{"formula": "film of Ag(111) on thortveitite-structured Y2Si2O7(111)", "xc": "ML-r²SCAN+rVV10 with HSE06 band edges", "electron barrier [eV]": 2.66}